Surrogate-model predictions

Crystal	Space group	Case	Method	Remark	Result
3C-SiC	-	W_Si–Sb_Si complex	ML-estimated DFT-HSE06	-	Eb (energy released on pairing) for (Sb_Si–W_Si) (q = +1) from Sb_Si (q = +1) + W_Si (q = 0) 0.04 eV
BN	F-43m	Cu on B's site next to interstitial F	ML-DFT-HSE06	-	Eb (energy released on pairing) for (Cu_B–F_i) (q = -3) from Cu_B (q = -2) + F_i (q = -1) -0.64 eV
GaN	-	Ga_i–O_N complex	ML-estimated DFT-HSE06	-	Eb (energy released on pairing) for (O_N–Ga_i) (q = +4) from O_N (q = +1) + Ga_i (q = +3) -1.9 eV
alpha-Al2O3	-	Na_i–H_i complex	estimated DFT-HSE06	shallow levels aren't counted	(2-/0) transition level above the valence band 8.07 eV
Ge	-	Na_i–V_Ge complex	ML-predicted DFT-HSE06	-	Eb (energy released on pairing) for neutral pair from neutral constituents 1.3 eV
rutile SnO2	P42/mnm	Ba on Sn's site next to Li on Sn's site	estimated DFT-HSE06	shallow levels aren't counted	(-/0) acceptor level above the valence band 1.13 eV
α-quartz SiO2	-	Sn_Si–Ag_Si complex	estimated DFT-HSE06	-	Eb (energy released on pairing) for (Ag_Si–Sn_Si) (q = +1) from Ag_Si (q = +1) + Sn_Si (q = 0) 0.39 eV
sinoite (Si2N2O)	-	S_O–C_Si complex	ML-DFT-HSE06	-	Eb (energy released on pairing) for (C_Si–S_O) (q = +2) from C_Si (q = +1) + S_O (q = +1) 1.95 eV